{"compound": "Zr₂NiIr", "space_group": "P2₁/m", "method": "ML-DFT-r2SCAN", "ω_p [eV]": 3.79}